Estimated by a model fitted to DFT

{"formula": "3C-silicon carbide", "sg": "F-43m", "case": "silicon-vacancy-assisted migration of silicon-site tantalum, +1 charge state", "xc": "surrogate DFT-r2SCAN", "migration barrier [eV]": 5.42}